Crystal, Space group, Functional, Intraband plasma frequency [eV]
La-Lu-Al compound LaLu2Al6, No. 71, ML-r2SCAN, 3.30